Estimated by a model fitted to DFT

formula; method; remark; work of separation [J/m²]
film of hexagonal TiB2 (10-11) on orthorhombic Au2O3 (100); ML-predicted r²SCAN+rVV10; this method failed a lab check: work of separation; 4.34
film of hexagonal NbN (10-10) on rhombohedral KNdTe2 (10-11); ML-predicted r²SCAN+rVV10; this method failed a lab check: work of separation; 0.46
CuPd (110)/CaTiO3 (100) interface; ML-predicted r²SCAN+rVV10; this method failed a lab check: a work of adhesion's change between two substrates; 1.09
film of orthorhombic Ni3B (001) on orthorhombic Rb2Se3 (110); ML-predicted r²SCAN+rVV10; this method failed a lab check: work of separation; 1.3
film of monoclinic HgCdO2 (010) on orthorhombic YCuS2 (100); ML-predicted r²SCAN+rVV10; -; 1.27
film of cubic VN (100) on cubic YPt3 (111); ML-predicted r²SCAN+rVV10; -; 2.27
film of cubic HfPdSn (110) on rhombohedral BiAlO3 (11-20); ML-predicted r²SCAN+rVV10; -; 2.62
film of cubic ScF3 (110) on tetragonal PbTiO3 (210); ML-predicted r²SCAN+rVV10; -; 0.93
Fe (110)/WO3 (010) interface; ML-predicted r²SCAN+rVV10; this method failed a lab check: a work of adhesion's change between two substrates; 1.48
Cmcm YGe(010) on Pnnm Pd2B(010); ML-predicted r²SCAN+rVV10; -; 2.6
film of B2 TiTc (111) on zinc-blende AlSb (111)B; ML-predicted r²SCAN+rVV10; this method failed a lab check: work of separation; 3.83
film of fcc Th (111) on orthorhombic NiSi (111); ML-predicted r²SCAN+rVV10; -; 3.67
film of cubic C (110) on trigonal Li2CeP2 (0001); ML-predicted r²SCAN+rVV10; -; 1.02
film of CsCl-type TbZn (111) on fluorite-type PrH2 (111); ML-predicted r²SCAN+rVV10; -; 1.86
film of cubic CdS (110) on cubic CuI (100); ML-predicted r²SCAN+rVV10; -; 0.39
NiAl(110) on Ga2O3(100) (β-gallia structure); ML-predicted r²SCAN+rVV10; this method failed a lab check: a work of adhesion's change between two substrates; 0.97
film of fcc Al (111) on antifluorite Na2Te (110); ML-predicted r²SCAN+rVV10; this method failed a lab check: work of separation; 0.48
film of orthorhombic HfSi (210) on cubic RbHgF3 (100); ML-predicted r²SCAN+rVV10; this method failed a lab check: work of separation; 2.9
C2/c BiO2(11-1) on R-3m CuRhO2(01-12); ML-predicted r²SCAN+rVV10; -; 1.59
film of hexagonal Ho (10-11) on AuCu3-type TmIn3 (110); ML-predicted r²SCAN+rVV10; -; 2.47
film of tetragonal Pt3Ge (112) on orthorhombic Pd2B (101); ML-predicted r²SCAN+rVV10; -; 3.11
film of orthorhombic CoGe2 (110) on body-centered tetragonal In (101); ML-predicted r²SCAN+rVV10; -; 1.93
Pd (001)/ε-TaN-type TaN (11−20) interface; ML-predicted r²SCAN+rVV10; this method has passed no lab check, and failed one on pairs that react; 2.45
P213 RhSi(100) on P21/c Ag2SiS3(001); ML-predicted r²SCAN+rVV10; this method failed a lab check: work of separation; 1.28